Estimates for ideal, clean interfaces

Ag2BaSnS4(001) (I222) covered by Sc5Ge3(10-11) (P63/mcm) by ML-r2SCAN+rVV10 (remark: this method failed a lab check: work of separation) -> work of separation 1.8 J m⁻²
GeTe(11-20) (R3m) covered by Pm(0001) (P63/mmc) by ML-r2SCAN+rVV10 (remark: this method failed a lab check: work of separation) -> work of separation 2.1 J m⁻²
GeTe(100) (Fm-3m) covered by Li(110) (Im-3m) by ML-r2SCAN+rVV10 (remark: this method failed a lab check: work of separation) -> work of separation 1.5 J m⁻²
La2Zr2O7(110) (Fd-3m) covered by HoMg(100) (Pm-3m) by ML-r2SCAN+rVV10 (remark: this method failed a lab check: work of separation) -> work of separation 1.3 J m⁻²
W(110) coating on C40-structured TaSi2(10−11) by ML-r2SCAN+rVV10 (remark: this method has passed no lab check, and failed one on pairs that react) -> work of separation 4.5 J m⁻²
I4/mcm Zr2Ni(101) on P4/nmm AgLaOS(001) by ML-r2SCAN+rVV10 (remark: this method failed a lab check: work of separation) -> work of separation 3 J m⁻²
Ni2Si(101) (Pnma) covered by Hf(0001) (P63/mmc) by ML-r2SCAN+rVV10 -> work of separation 4.6 J m⁻²
BiI3(01-12) (R-3) covered by Au(111) (Fm-3m) by ML-r2SCAN+rVV10 (remark: this method failed a lab check: work of separation) -> work of separation 0.6 J m⁻²
Fd-3m ScNi2(100) on P-3m1 CaZn2P2(0001) by ML-r2SCAN+rVV10 (remark: this method failed a lab check: work of separation) -> work of separation 2.8 J m⁻²
P42/nmc Nb4O5(100) on Pm-3m Ca3SnO(110) by ML-r2SCAN+rVV10 (remark: this method failed a lab check: work of separation) -> work of separation 2.3 J m⁻²
YbHg(110) (Pm-3m) covered by RuAl(111) (Pm-3m) by ML-r2SCAN+rVV10 -> work of separation 3.1 J m⁻²
Ti(0001) on NiSi(111) (MnP structure) by ML-r2SCAN+rVV10 (remark: this method has passed no lab check, and failed one on pairs that react) -> work of separation 4.6 J m⁻²
Ce(111) coating on rock salt-structured ZrN(001) by ML-r2SCAN+rVV10 (remark: this method has passed no lab check, and failed one on pairs that react) -> work of separation 2.4 J m⁻²
LuRh2(110) (Fd-3m) covered by TiSi(110) (Pnma) by ML-r2SCAN+rVV10 -> work of separation 4.5 J m⁻²
BaTiO3(110) (P4mm) covered by ThSe(100) (Fm-3m) by ML-r2SCAN+rVV10 (remark: this method failed a lab check: work of separation) -> work of separation 1.6 J m⁻²
K(110) coating on BaO-terminated cubic perovskite-structured BaSnO3(001) by ML-r2SCAN+rVV10 (remark: this method failed a lab check: a work of adhesion's change between two substrates) -> work of separation 0.5 J m⁻²
Fm-3m LaSe(100) on Cmcm ZrGe2(010) by ML-r2SCAN+rVV10 -> work of separation 2.1 J m⁻²
Rb2SnCl6(100) (Fm-3m) covered by NdTe(100) (Fm-3m) by ML-r2SCAN+rVV10 (remark: this method failed a lab check: work of separation) -> work of separation 0.3 J m⁻²
Bi2Se3(0001) (R-3m) covered by NiSi(001) (Pnma) by ML-r2SCAN+rVV10 (remark: this method failed a lab check: work of separation) -> work of separation 0.6 J m⁻²
Fm-3m Al(111) on Pm-3n V3Sb(110) by ML-r2SCAN+rVV10 -> work of separation 4.7 J m⁻²
Pm-3m TmIn3(110) on Pnma MoGe2(001) by ML-r2SCAN+rVV10 -> work of separation 2.4 J m⁻²
ZnSb(001) (Pbca) covered by Ru(0001) (P63/mmc) by ML-r2SCAN+rVV10 (remark: this method failed a lab check: work of separation) -> work of separation 2.5 J m⁻²
I4/mcm Zr2Ni(211) on Pm-3m TbMg(100) by ML-r2SCAN+rVV10 -> work of separation 2.8 J m⁻²
Rh(111) (Fm-3m) covered by MoP(0001) (P-6m2) by ML-r2SCAN+rVV10 -> work of separation 5.6 J m⁻²
Fm-3m TiC(100) on Pa-3 PdAs2(100) by ML-r2SCAN+rVV10 -> work of separation 1.6 J m⁻²
LiO(0001) (P63/mmc) covered by Ru(0001) (P63/mmc) by ML-r2SCAN+rVV10 (remark: this method failed a lab check: work of separation) -> work of separation 1 J m⁻²
YB12(100) (Fm-3m) covered by HoS(100) (Fm-3m) by ML-r2SCAN+rVV10 -> work of separation 2.2 J m⁻²
CaSO4(010) (Cmcm) covered by Rh(111) (Fm-3m) by ML-r2SCAN+rVV10 (remark: this method failed a lab check: work of separation) -> work of separation 0.4 J m⁻²
P42/n Zr3Si(100) on Pm-3m Rb3AuO(100) by ML-r2SCAN+rVV10 (remark: this method failed a lab check: work of separation) -> work of separation 1.9 J m⁻²
Gd3GaO6(110) (Cmc21) covered by Ir(111) (Fm-3m) by ML-r2SCAN+rVV10 (remark: this method failed a lab check: work of separation) -> work of separation 1.4 J m⁻²
ThS2(001) (Pnma) covered by La(111) (Fm-3m) by ML-r2SCAN+rVV10 (remark: this method failed a lab check: work of separation) -> work of separation 1.8 J m⁻²
CdSe(11-20) (P63mc) covered by LuRh2(100) (Fd-3m) by ML-r2SCAN+rVV10 (remark: this method failed a lab check: work of separation) -> work of separation 2 J m⁻²